# A fitted model's guesses for known or invented materials (not first-principles results)

Calculations on a Ba0.7Ge0.3O1.3/Si stack with ML-r2SCAN with hybrid band edges (remark: a learned potential made the glass; this method failed a lab check) yield an electron barrier of 1.22 eV.
With ML-r2SCAN+rVV10, we obtain for amorphous Ge37Si24Se39 (remark: a learned potential made the glass) a density of 4.18 g/cm³.
Calculations on Nb1 Rh2 W1 in Pmma with ML-DFT-r2SCAN yield a predicted band gap of 0.00 eV.
Calculations on HfO2 with a crystalline CuIr metal gate, with 7 interfacial O atoms per nm² with ML-DFT-r2SCAN (remark: a learned potential made the glass; this method failed a lab check) yield an effective work function of 5.99 eV.